Machine-learning estimates, not calculations

According to estimated r2SCAN+rVV10, cobalt aluminide (110) on top of dimolybdenum carbide (101) (remark: this method has passed no lab check, and failed one on pairs that react) has an ideal work of separation of 3.74 J/m^2.
According to estimated r2SCAN+rVV10, Pmn21 Cu2MgSiSe4(010) covered by Pmmn Cu3Al(001) (remark: this method failed a lab check: work of separation) has an ideal work of separation of 1.02 J/m^2.
At the estimated r2SCAN+rVV10 level, Fm-3m Pt(111) on P6/mmm LaCu2(10-10) shows an ideal work of separation of 4.12 J/m^2.
At the estimated r2SCAN+rVV10 level, P4/mbm V3B2(100) on I4/mcm CoSn2(101) shows an ideal work of separation of 3.18 J/m^2.
At the estimated r2SCAN+rVV10 level, Fm-3m LaH2(110) on P63/mmc InSe(0001) (remark: this method failed a lab check: work of separation) shows an ideal work of separation of 1.14 J/m^2.
At the estimated r2SCAN+rVV10 level, P42/nmc Nb4O5(100) on P63/mmc Os(0001) shows an ideal work of separation of 4.28 J/m^2.
According to estimated r2SCAN+rVV10, I4/mmm Ca4Bi2O(001) covered by Fm-3m sodium sulfide (110) has an ideal work of separation of 0.48 J/m^2.
According to estimated r2SCAN+rVV10, Pnma antimony selenide (100) covered by R32 nickel subsulfide (10-11) (remark: this method failed a lab check: work of separation) has an ideal work of separation of 0.56 J/m^2.
At the estimated r2SCAN+rVV10 level, P63/mmc erbium(10-10) covered by Pnma molybdenum digermanide (101) shows an ideal work of separation of 3.69 J/m^2.
At the estimated r2SCAN+rVV10 level, P42/mnm MoO2(101) on R-3c InF3(01-12) (remark: this method failed a lab check: work of separation) shows an ideal work of separation of 1.82 J/m^2.
According to estimated r2SCAN+rVV10, P42/n silver orthosilicate (110) covered by Pm-3m PrHg(111) (remark: this method failed a lab check: work of separation) has an ideal work of separation of 2.8 J/m^2.
At the estimated r2SCAN+rVV10 level, F-43m cadmium selenide (110) covered by Fd-3m calcium pyroniobate (110) shows an ideal work of separation of 0.34 J/m^2.
According to estimated r2SCAN+rVV10, F-43m aluminum arsenide (100) covered by Pm-3m LuMg(100) (remark: this method failed a lab check: work of separation) has an ideal work of separation of 2.99 J/m^2.
At the estimated r2SCAN+rVV10 level, P4/nmm PaAs2(001) on Aem2 Bi2TeO5(100) (remark: this method failed a lab check: work of separation) shows an ideal work of separation of 1 J/m^2.
According to estimated r2SCAN+rVV10, P63mc cadmium selenide (10-10) covered by Cmcm vanadium monoboride (010) (remark: this method failed a lab check: work of separation) has an ideal work of separation of 1.74 J/m^2.
According to estimated r2SCAN+rVV10, Cr(110) on ZrC(001) (rock salt structure) (remark: this method has passed no lab check, and failed one on pairs that react) has an ideal work of separation of 3.28 J/m^2.
At the estimated r2SCAN+rVV10 level, W(110) on Al2SiO5(101) (andalusite structure) (remark: this method failed a lab check: a work of adhesion's change between two substrates) shows an ideal work of separation of 1.42 J/m^2.
At the estimated r2SCAN+rVV10 level, I4/mmm indium(001) covered by C2/m Nb2Se(001) shows an ideal work of separation of 0.86 J/m^2.
According to estimated r2SCAN+rVV10, Pm-3m ZrRh3(111) covered by Fm-3m lanthanum dihydride (110) has an ideal work of separation of 2.21 J/m^2.
At the estimated r2SCAN+rVV10 level, I41/amd Mg2NF(001) covered by P213 rhodium silicide (100) (remark: this method failed a lab check: work of separation) shows an ideal work of separation of 1.23 J/m^2.
At the estimated r2SCAN+rVV10 level, P63/mmc molybdenum ditelluride (0001) covered by I4/m CsAgO(110) shows an ideal work of separation of 0.33 J/m^2.
At the estimated r2SCAN+rVV10 level, R-3c gallium fluoride (0001) covered by P-6m2 molybdenum monocarbide (11-20) (remark: this method failed a lab check: work of separation) shows an ideal work of separation of 2.27 J/m^2.
According to estimated r2SCAN+rVV10, P-3m1 tantalum hemicarbide (01-11) covered by P63/mcm pentatitanium trisilicide (10-11) has an ideal work of separation of 3.79 J/m^2.
At the estimated r2SCAN+rVV10 level, Pm-3m SrTl(100) covered by Im-3m lithium(110) shows an ideal work of separation of 1.52 J/m^2.